These calculated values have been blurred a little, so none is exact

| crystal | case | theory | binding energy associated with Ba_Hf(-2) + N_O(-1) → Ba_Hf–N_O(-3) [eV] |
|---|---|---|---|
| monoclinic HfO2 | Ba-on-Hf substitution immediately neighbouring N on the O sublattice | approximate HSE06 | -0.99 |